{"formula": "Cd3Ag3S2Cl3O", "sg": "C2", "xc": "ML-r²SCAN and r²SCAN+rVV10", "static permittivity": 9.3}
{"formula": "K2IrCuH6", "sg": "P-3m1", "xc": "ML-r2SCAN", "static permittivity": 6.9}
{"formula": "CrTiTaO6", "sg": "P312", "xc": "ML-r2SCAN", "static permittivity": 46.1}
{"formula": "Hf2N2O", "sg": "P63/mmc", "xc": "ML-r2SCAN", "static permittivity": 25.4}